Neural-network predictions for known or invented materials (not first-principles results)

## Sn3Ni on amorphous Al2O3
ML-r²SCAN results
remark: a learned potential made the glass; this method failed a lab check
effective workfunction Φ_eff: 4.33 eV